Estimates for ideal, clean interfaces

{"formula": "Ibam SiS2(100) on P-3m1 Pr2O2S(0001)", "xc": "ML-estimated r²SCAN+rVV10", "separation work [J/m²]": 0.2}